Surrogate-model predictions

Ir(100) (Fm-3m)/PdGe(111) (Pnma) stack / ML-r2SCAN+rVV10 / interfacial work of separation: 4.11 J/m²
Nb2AlC(0001) (P6_3/mmc)/AgScO2(0001) (R-3m) stack / ML-r2SCAN+rVV10 (remark: this method failed a lab check: work of separation) / interfacial work of separation: 2.46 J/m²
Co2MnGe(100) (Fm-3m)/TaS2(0001) (P6_3/mmc) stack / ML-r2SCAN+rVV10 / interfacial work of separation: 2.24 J/m²
R-3m Pt3Te4(0001) on R-3m KNdTe2(10-14) / ML-r2SCAN+rVV10 (remark: this method failed a lab check: work of separation) / interfacial work of separation: 0.43 J/m²
BaAu2O4(110) (I4_1/a)/HgCdO2(11-1) (C2/m) stack / ML-r2SCAN+rVV10 / interfacial work of separation: 0.76 J/m²
Ir2P(110) (Fm-3m)/SrMg2As2(0001) (P-3m1) stack / ML-r2SCAN+rVV10 (remark: this method failed a lab check: work of separation) / interfacial work of separation: 1.87 J/m²
MgPd(100) (Pm-3m)/Sr(10-10) (P6_3/mmc) stack / ML-r2SCAN+rVV10 / interfacial work of separation: 2.29 J/m²
LaGa2(10-11) (P6/mmm)/NiSb(10-11) (P6_3/mmc) stack / ML-r2SCAN+rVV10 / interfacial work of separation: 2.24 J/m²
Sc2C(10-10) (P-3m1)/In(110) (I4/mmm) stack / ML-r2SCAN+rVV10 / interfacial work of separation: 2.45 J/m²
MnIr(101) (P4/mmm)/YCu5(11-21) (P6/mmm) stack / ML-r2SCAN+rVV10 / interfacial work of separation: 3.38 J/m²
ZrGe2(021) (Cmcm)/CuAlO2(01-12) (R-3m) stack / ML-r2SCAN+rVV10 (remark: this method failed a lab check: work of separation) / interfacial work of separation: 0.68 J/m²
Fd-3m YRh2(110) on Pm-3m BaZrO3(110) / ML-r2SCAN+rVV10 (remark: this method failed a lab check: work of separation) / interfacial work of separation: 1.92 J/m²
I4/mcm CuAl2(211) on P63/mmc WSe2(0001) / ML-r2SCAN+rVV10 (remark: this method failed a lab check: work of separation) / interfacial work of separation: 0.51 J/m²
SrGa4(112) (I4/mmm)/YCuS2(100) (Pnma) stack / ML-r2SCAN+rVV10 (remark: this method failed a lab check: work of separation) / interfacial work of separation: 0.67 J/m²
HfGe2(010) (Cmcm)/HfB2(0001) (P6/mmm) stack / ML-r2SCAN+rVV10 / interfacial work of separation: 4.83 J/m²
Na(110) bonded to Sr-terminated SrMoO3(001) / ML-r2SCAN+rVV10 (remark: this method has passed no lab check, and failed one on pairs that react) / interfacial work of separation: 0.55 J/m²
P63/mmc CuS(0001) on Pnma SrIn2O4(100) / ML-r2SCAN+rVV10 (remark: this method failed a lab check: work of separation) / interfacial work of separation: 1.18 J/m²
Co(0001) (P6_3/mmc)/MgF2(101) (P4_2/mnm) stack / ML-r2SCAN+rVV10 (remark: this method failed a lab check: work of separation) / interfacial work of separation: 0.53 J/m²
Fm-3m Yb(100) on Pa-3 RuSe2(100) / ML-r2SCAN+rVV10 (remark: this method failed a lab check: work of separation) / interfacial work of separation: 1.99 J/m²
TaB2(10-11) (P6/mmm)/TaP(101) (I4_1md) stack / ML-r2SCAN+rVV10 / interfacial work of separation: 2.87 J/m²
Ag(111) (Fm-3m)/Sn(100) (I4_1/amd) stack / ML-r2SCAN+rVV10 / interfacial work of separation: 1.5 J/m²
Cmcm TiSi2(010) on Pnna GeAsSe(001) / ML-r2SCAN+rVV10 (remark: this method failed a lab check: work of separation) / interfacial work of separation: 1.44 J/m²
Cu(111) bonded to MgAl2O4(001) / ML-r2SCAN+rVV10 (remark: this method failed a lab check: a work of adhesion's change between two substrates) / interfacial work of separation: 0.75 J/m²
R-3m CdCl2(0001) on F-43m GaN(110) / ML-r2SCAN+rVV10 / interfacial work of separation: 0.33 J/m²
CaBr2(100) (Pnnm)/BaHI(001) (P4/nmm) stack / ML-r2SCAN+rVV10 / interfacial work of separation: 0.2 J/m²
Os(0001) (P6_3/mmc)/La(0001) (P6_3/mmc) stack / ML-r2SCAN+rVV10 / interfacial work of separation: 3.72 J/m²
WSi2(110) (I4/mmm)/Li2Te(111) (Fm-3m) stack / ML-r2SCAN+rVV10 (remark: this method failed a lab check: work of separation) / interfacial work of separation: 1.11 J/m²
CoPt(100) (P4/mmm)/Mo2GaC(10-10) (P6_3/mmc) stack / ML-r2SCAN+rVV10 / interfacial work of separation: 3.16 J/m²
Nb(100) (Im-3m)/Bi(0001) (R-3m) stack / ML-r2SCAN+rVV10 / interfacial work of separation: 2.2 J/m²
Zn(10-10) (P6_3/mmc)/Ta4N5(100) (I4/m) stack / ML-r2SCAN+rVV10 / interfacial work of separation: 1.78 J/m²
BaAgP(10-10) (P6_3/mmc)/PbCl2(100) (Pnma) stack / ML-r2SCAN+rVV10 / interfacial work of separation: 0.99 J/m²
Nb3S4(11-20) (P6_3/m)/Ag2BaGeS4(100) (I-42m) stack / ML-r2SCAN+rVV10 (remark: this method failed a lab check: work of separation) / interfacial work of separation: 0.59 J/m²